Compound  Space group  Method  Single-crystal elastic constant C11 [GPa]
SrCaCo4Sn2C2  I-43m  ML-r²SCAN  217
AgCeTe$_{2}$  P2$_{1}$/c, monoclinic  ML-r²SCAN  69
PdGeSe$_{3}$  C2/m, monoclinic  ML-r²SCAN+rVV10  44
Co$_{5}$HfP$_{2}$  Immm, orthorhombic  ML-r²SCAN  373
Mg2CuSi  Amm2  ML-r²SCAN  137
AlCaSc$_{2}$  P4/mmm, tetragonal  ML-r²SCAN  81
Pd8Ca2Ge  C2/m  ML-r²SCAN  170
ReWTaHf$_{3}$B$_{4}$  Pm, monoclinic  ML-r²SCAN  487
Ca2AsCl2  C2/m  ML-r²SCAN+rVV10  62
BaAg2SiO4  I222  ML-r²SCAN+rVV10  153
Mg5Au4Ga  P4/mmm  ML-r²SCAN  97
Sm4Te5Se  R-3  ML-r²SCAN+rVV10  68
ZnCoSr$_{2}$O$_{2}$Se$_{2}$  P3m1, trigonal  ML-r²SCAN  117
Ga$_{2}$Co$_{4}$FeTa  R$\bar{3}$m, rhombohedral  ML-r²SCAN  362
AuCu$_{4}$Pd$_{15}$  P4/mmm, tetragonal  ML-r²SCAN  222
Ce$_{4}$Mn$_{3}$Gd$_{2}$S$_{12}$  P$\bar{1}$, triclinic  ML-r²SCAN  111
TiIrGe  F-43m  ML-r²SCAN  227
AuRuCa$_{2}$N  P4/mmm, tetragonal  ML-r²SCAN  141
Ca$_{7}$KSi$_{3}$S$_{12}$F$_{3}$  P31c, trigonal  ML-r²SCAN  87
NbFeAu  Imm2  ML-r²SCAN  222
Au$_{5}$Pt$_{6}$Pd$_{4}$Ga$_{5}$  I4/mmm, tetragonal  ML-r²SCAN  245
La2RuPt3Al4  P-4m2  ML-r²SCAN  181
Pd5PbSb  P4/mmm  ML-r²SCAN  178
Hf3SbN  Cmcm  ML-r²SCAN  236
NiTiAl  P4/nmm  ML-r²SCAN  205
Sc3Mn3Al2NiPd14  P6/mmm  ML-r²SCAN  226
Ni$_{3}$K$_{2}$O$_{4}$  Immm, orthorhombic  ML-r²SCAN  196
V$_{3}$BTe$_{6}$  P6$_{3}$/mcm, hexagonal  ML-r²SCAN  88
NiInLa  Cmcm, orthorhombic  ML-r²SCAN  100
Ag$_{2}$Mg$_{4}$Ba  R$\bar{3}$m, rhombohedral  ML-r²SCAN  57
HgMg$_{2}$As$_{2}$  Ibca, orthorhombic  ML-r²SCAN  82
Sr8PdZn2  C2/m  ML-r²SCAN  27